Values estimated by a neural network (not simulated directly).

compound, symmetry, method, shear modulus [GPa]
La₂Sc₂Si₆PdPt, Imm2, ML-r²SCAN, 58
Ni₂Ca₅Sn₆Sb₂, P3̄m1, ML-r²SCAN, 29